Machine-learning estimates, not calculations

{"compound": "CdGeAs₂(110) (I4̄2d) on Li₃NbO₄(110) (I4̄3m)", "method": "ML-estimated r2SCAN+rVV10", "work of separation W_sep [J/m2]": 0.61}
{"compound": "P4/mbm YB4(001) on P4/nmm Ba2OTe(001)", "method": "ML-estimated r2SCAN+rVV10", "remark": "this method failed a lab check: work of separation", "work of separation W_sep [J/m2]": 1.84}
{"compound": "TaB₂(101̄2) (P6/mmm) on Ba₂Bi₂O₅(100) (P2₁/c)", "method": "ML-estimated r2SCAN+rVV10", "remark": "this method failed a lab check: work of separation", "work of separation W_sep [J/m2]": 1.94}
{"compound": "La₂O₂S(0001) (P3̄m1) on La₂O₃(011̄1) (P3̄m1)", "method": "ML-estimated r2SCAN+rVV10", "work of separation W_sep [J/m2]": 1.4}
{"compound": "YSi₂(101̄1) (P6/mmm) on Zr₂Ni(211) (I4/mcm)", "method": "ML-estimated r2SCAN+rVV10", "work of separation W_sep [J/m2]": 3.19}
{"compound": "Ibam V6Si5(010) on P21/m Ir4Si5(001)", "method": "ML-estimated r2SCAN+rVV10", "work of separation W_sep [J/m2]": 3.56}
{"compound": "P63/mmc RhTe(10-10) on P4132 Ta3Al2C(110)", "method": "ML-estimated r2SCAN+rVV10", "work of separation W_sep [J/m2]": 2.79}
{"compound": "Ni(110) (Fm3̄m) on SrGeTeO₆(0001) (P312)", "method": "ML-estimated r2SCAN+rVV10", "remark": "this method failed a lab check: work of separation", "work of separation W_sep [J/m2]": 0.48}
{"compound": "P63/mmc Ho(10-10) on R-3c Zr3O(10-11)", "method": "ML-estimated r2SCAN+rVV10", "work of separation W_sep [J/m2]": 3.12}
{"compound": "ScAl₃(100) (Pm3̄m) on SrZn₂As₂(101̄1) (P3̄m1)", "method": "ML-estimated r2SCAN+rVV10", "remark": "this method failed a lab check: work of separation", "work of separation W_sep [J/m2]": 1.24}
{"compound": "P-6m2 MoC(11-20) on F-43m AlP(111)A", "method": "ML-estimated r2SCAN+rVV10", "remark": "this method failed a lab check: work of separation", "work of separation W_sep [J/m2]": 2.22}
{"compound": "HfC(100) (Fm3̄m) on CaCd₂As₂(101̄1) (P3̄m1)", "method": "ML-estimated r2SCAN+rVV10", "remark": "this method failed a lab check: work of separation", "work of separation W_sep [J/m2]": 0.8}
{"compound": "Au(111) (Fm3̄m) on Ti₃Ge(101) (I4̄)", "method": "ML-estimated r2SCAN+rVV10", "work of separation W_sep [J/m2]": 3.43}
{"compound": "Pna21 MgSiN2(010) on I4/mcm Ba3SiO5(001)", "method": "ML-estimated r2SCAN+rVV10", "work of separation W_sep [J/m2]": 1.49}
{"compound": "PtIn₂(110) (Fm3̄m) on SnO₂(110) (P4₂/mnm)", "method": "ML-estimated r2SCAN+rVV10", "remark": "this method failed a lab check: work of separation", "work of separation W_sep [J/m2]": 1.36}
{"compound": "Ti₂O(101̄0) (P3̄m1) on GaN(112̄0) (P6₃mc)", "method": "ML-estimated r2SCAN+rVV10", "remark": "this method failed a lab check: work of separation", "work of separation W_sep [J/m2]": 3.58}